Machine-learning estimates, not calculations

Within ML-predicted r2SCAN+rVV10, P6/mmm YCo5(10-10) on Fm-3m BaF2(111) (remark: this method failed a lab check: work of separation) is found to have an ideal work of separation (W$_{sep}$) of 0.83 J/m^2.